Estimates for ideal, clean interfaces

| Compound | Method | Work of separation [J/m²] |
|---|---|---|
| P63mc Ru7B3(10-10) on Cmcm Pd3S(111) | estimated r2SCAN+rVV10 | 3.69 |